# Predictions of a model fitted to DFT for real and hypothetical materials

At the ML-r2SCAN meta-GGA level, a pair of Ta_Pb and Pb_Ta antisite defects in PbTa7O19 (P-6c2) (charge: 0) shows a swap energy ΔE_swap for two nearby atoms of 2.0 eV.
According to ML-r2SCAN meta-GGA, In and Te on each other's sites in Ta8InTe (I4mm) (charge: 0) has a swap energy ΔE_swap for two nearby atoms of 0.2 eV.
At the ML-r2SCAN meta-GGA level, a pair of F_N and N_F antisite defects in Ba3Hg2NF7 (I-4) (charge: 0) shows a swap energy ΔE_swap for two nearby atoms of 1.9 eV.
At the ML-r2SCAN meta-GGA level, the Li–V exchange defect in LiVO2(OH)2 (P1) (charge: 0) shows a swap energy ΔE_swap for two nearby atoms of 3.1 eV.